Estimated by a model fitted to DFT

{"compound": "wurtzite AlN", "space_group": "P63mc", "system": "As in place of one N atom next to Si replacing an Al atom", "method": "ML-HSE06", "energy lowering upon pairing, As_N(+2) + Si_Al(+1) → As_N–Si_Al(+3) [eV]": -0.85}